Estimates, from a fitted model

Each compound, then its ML-estimated highest Γ-point phonon frequency [THz]
CaIr0.12Rh0.88O3 (Cmcm, orthorhombic) is 20.3
TiHgAs6O12 is 25.8
LiSZrN is 17.0
KNdTiO4 (P4/nmm, tetragonal) is 23.0
Na4Mg3Ge7O19 is 27.0
RbTa(SiO3)3 is 34.9
Sr4PrB3O10 is 39.4